Surrogate-model predictions

Q: What does ML-estimated HSE06 give for a Cr interstitial next to a Na atom at an interstitial site in 3C-SiC?
A: The pair binding energy (Cr_i(0) + Na_i(+1) → Cr_i–Na_i(+1)) is 0.47 eV.

Q: What does estimated HSE06 give for a complex of the Ti_Hf substitutional defect and an interstitial K atom at nearest-neighbour separation in monoclinic HfO2?
A: The fixed-charge binding energy (q = -1) is 1.14 eV.

Q: What does ML-predicted HSE06 give for the Nb_Al-Zn_Al pair in theta-Al2O3 [C2/m]?
A: The charge-neutral pair binding energy is 4.06 eV.

Q: What does ML-estimated HSE06 give for the first-neighbour pair formed by a single P atom replacing Si and an extra Ni atom between lattice sites in diamond cubic Si [Fd-3m]?
A: The binding energy (positive if they attract) (P_Si(+1) + Ni_i(0) → P_Si–Ni_i(+1)) is -0.08 eV.

Q: What does estimated HSE06 give for a Na_i interstitial beside Na on the Si site in quartz (SiO2) [P3221]?
A: The binding energy for E_F pinned at the conduction band's bottom is 1.16 eV.